Zn5CdS6 (zinc cadmium sulfide) [No. 12] (at 300 K) was studied in ML-r²SCAN, where its lattice contribution to the thermal conductivity equals 2.17 W/mK.